# A fitted model's guesses

amorphous Sm$_{2}$O$_{3}$ on an InGaAs$_{2}$ substrate by ML-r2SCAN with hybrid band edges (remark: a learned potential made the glass; this method failed a lab check; 4f levels left out) -> ΔE$_{c}$ (Sm$_{2}$O$_{3}$ relative to InGaAs$_{2}$) 2.3 eV
SnSb$_{2}$Te$_{4}$ in bilayer form by ML-r2SCAN+rVV10 (remark: this method failed a lab check) -> interfacial work of separation 0.33 J m-2
Ba4 S1 Sb2 (space group I$\bar{4}$2d) by ML-r2SCAN+rVV10 -> hole effective mass m$_{h}$* 0.7 m₀
Ca1 F6 Mg2 (space group Cmmm) by ML-r2SCAN -> K$_{0}$ 89 GPa
Hg2B8Te7S6 (space group P21) by ML-HSE06+D3 -> ΔH$_{f}$ -0.2 eV/atom
Ce1 Fe1 Ru2 Tl3 W1 (space group Pmmm) by ML-r2SCAN -> intrinsic resistivity at 300 K 74 μΩ-cm
film of Co(0001) on Zr-terminated SrZrO$_{3}$(010) by ML-r2SCAN+rVV10 with HSE06 band edges -> E$_{c}$ − E$_{F}$ at the interface 2.1 eV
Hg1 O18 Pt5 Zn12(0 0 1) surface (space group P$\bar{1}$) by ML-r2SCAN -> ionization energy 4.9 eV
Ag3YS3 (space group P212121) by ML-r2SCAN -> modulus of rigidity (G) 17 GPa
Ba1 O3 Pt1 (space group P6$_{3}$mc) by ML-HSE06 -> optical dielectric constant 4.5
CrI$_{3}$(0001) deposited on CaMg$_{2}$N$_{2}$(10$\bar{1}$1), lattice match 4 by ML-r2SCAN+rVV10 with HSE06 band edges -> valence band lineup (CrI$_{3}$ measured from CaMg$_{2}$N$_{2}$) -0.7 eV
As2 Se11 W4 (space group P3), $\mathrm{H_{i}}$ center by ML-HSE06 (remark: further charges may be stable) -> (+/0) donor level above the valence band 0.9 eV
Ba1 Ga1 Sn1(10$\bar{1}$3) surface (space group P6$_{3}$/mmc) by ML-r2SCAN -> WF 3.2 eV
Zn3CdHg4Te8 (space group R3m), Hg on Zn's site, in the growth that favours it most by ML-r2SCAN+rVV10 with HSE06 band edges (remark: further charges may be stable) -> midgap formation energy 0.0 eV
Bi5 Ca3 Cr4 Ni18 Pt2 (space group P31m) by ML-r2SCAN -> ħω_p 1.9 eV
Co2 Fe2 Ir1 Mn2 Pt1 (space group P$\bar{4}$m2) by ML-r2SCAN -> modulus of rigidity (G) 91 GPa